Calculated results with some random noise added

| crystal | symmetry | case | theory | remark | result |
|---|---|---|---|---|---|
| 3C-SiC | - | vacancy on the silicon site | approximate HSE06 | v_Si(+1) can rearrange into a lower defect; v_Si can rearrange into a lower defect | transition level below conduction band (+1/0) 2.15 eV |
| polar orthorhombic HfO2 | Pca21 | Y at a site normally held by Hf in the first coordination shell of substitutional Ti on the Hf site | approximate HSE06 | - | pair binding energy (Ti_Hf(-1) + Y_Hf(-1) → Ti_Hf–Y_Hf(-2)) -0.58 eV |